crystal, space group, case, functional, remark, result
BaMg4GeO(PO4)4, P42_12, -, ML-r2SCAN+U, -, heat of formation -2.83 eV per atom
Ba5Te4Se, I4/m, (001) face, ML-r2SCAN+rVV10, -, ionization potential (IP) 4.55 eV
hafnium tantalum oxide glass (Hf0.78Ta0.22O2.11), -, -, ML-r2SCAN+rVV10, a learned potential made the glass, formation energy E_f -3.57 eV per atom
YIrMo3O12, R-3, (01-12) face, ML-r²SCAN, -, ionization potential (IP) 6.64 eV
amorphous Al51Si44Ti5 oxide, -, -, ML-r²SCAN, a learned potential made the glass, energy of formation -3.02 eV per atom
Nb9Al3B28Ru4, P-1, -, ML-r²SCAN, -, estimated band gap 0.00 eV
"GaP/GaP0.6875As0.3125 heterostructure, strained to GaAs (001)", -, -, ML-HSE06 + SOC, this method failed a lab check, valence band offset E_v(first layer) − E_v(second layer) -0.10 eV
"Se-Ge-Ga glass (28 at.% Ge and 16 at.% Ga, balance Se)", -, -, ML-HSE, a learned potential made the glass, estimated E_g (without band tails) 2.17 eV
GdI3, C2/m, -, ML-r2SCAN+rVV10, -, effective mass of holes 1.28 mₑ
K6SrFe4F20, Cmm2, -, "ML-r2SCAN+U, with HSE06's ε∞", -, static dielectric constant κ 8.3
P-3m1 SrMg2Sb2(0001) on C2/m P2Te3(001), -, -, ML-r2SCAN+rVV10 with HSE06 band edges, -, valence band offset E_v(film) − E_v(substrate) 0.42 eV
bilayer CrSbCl2F, -, -, ML-r2SCAN+rVV10, this method failed a lab check, work of separation W_sep 0.268 J m⁻²
Pnma ZrPtGe(001) contact on Pnma SrH2(100), -, -, ML-r2SCAN+rVV10 with HSE06 band edges, this method failed a lab check, Schottky barrier height for electrons 1.59 eV
a-SiO2/a-HfO2 (oxide layer: 50% Tm + 50% Mo), -, -, ML-r²SCAN, a learned potential made the glass; this method failed a lab check; the HfO2 is largely crystalline, threshold voltage shift -0.139 V
Ca3Se8O27, Pm-3m, -, ML-HSE, -, high-frequency dielectric constant ε_∞ 2.71
Cd2Cr3CoS8, R-3m, -, ML-r²SCAN, -, G 36.2 GPa